Calculated results with some random noise added

crystal	space group	case	functional	binding energy of the 0 complex [eV]
β-Ga2O3	C2/m	nearest-neighbor pair of substitutional Zr on the Ga sublattice and Ca replacing a Ga atom	approximate HSE06	0.5